A machine-learned model estimated all of the following values to approximate the stated functional; they are not calculations or measurements. Some random noise has been added.

The entry for the N-on-Si substitution at the interface between ScSn2 (relaxed from COD 2003934) and Si(110) (remark: an idealized interface) records the estimated r2SCAN segregation energy (dopant energy at the best interface site minus that inside the semiconductor) as -2.6 eV.
Property: neutral-pair binding energy (positive when the pair is more stable than its separate neutral parts); system: substitutional In on the Al site as a nearest neighbour of a vacant N site in AlN; estimated HSE06 value: 1.9 eV.
Going by estimated HSE06, the neutral-state binding energy for N on the O sublattice directly beside Se at a site normally held by O in β-Ga2O3 should be 0.34 eV.
For the centre in Sc2O3 (Ia-3) resulting from the capture of the Mo interstitial by a vacant Sc site, the binding energy (neutral pair relative to its separate neutral parts, positive if bound) expected from estimated HSE06 is 10.0 eV.
The relaxed separation work (lower of the values for leaving the impurity on the film or on the substrate) obtained with estimated r2SCAN for a film of Pb(111) on B-ended ZrB2(0001) (aluminium diboride structure) with 2.6e14 atoms/cm² of C at the interface (remark: not checked against measurements) is 0.5 J/m².
For TiSi(110) (FeB structure) covered first with an amount of H equivalent to 0.31 ML and then with Au(001) (remark: not checked against measurements), the work of separation at the estimated r2SCAN level of theory is 1.9 J/m².
In the case of the centre in SiC (P63mc) resulting from the capture of an interstitial Cr atom by a single Si vacancy, the binding energy (drop in energy from two distant neutral defects to one neutral pair) from estimated HSE06 is about 9.2 eV.
Our estimated r2SCAN estimate of the segregation energy per dopant atom for Se at a site normally held by Ge where Sc meets Ge(111) (remark: an idealized interface) is about -3.7 eV.
Next is substitutional As on the P site adjacent to the Re-on-In substitution in InP (F-43m) (remark: all defects neutral), where estimated HSE06 puts the defect-defect binding energy at about 0.0 eV.
Note that the estimated HSE06 neutral-pair binding energy (positive when the pair is more stable than its separate neutral parts) for a pair of adjacent defects in SiGe, ordered as zinc blende (the real alloy is random) comprising one Nb atom in place of a host Ge atom and Mn occupying one Si site is 2.7 eV.
The estimated HSE06 result for the complex binding energy (sum of the two neutral formation energies minus that of the neutral pair) of Cd on the Si sublattice and Li occupying one Si site in adjacent positions in the Si (Fd-3m) lattice is 1.7 eV.
Estimated HSE06 predicts the full dissociation energy (cost of separating the cluster into a vacancy and individual dopants, all neutral) for the GaSb3V complex in Si (Fd-3m) to be 6.2 eV.
[estimated HSE06] The full dissociation energy (cost of separating the cluster into a vacancy and individual dopants, all neutral) for the vacancy-dopant cluster BeMgV in silicon is 4.0 eV.
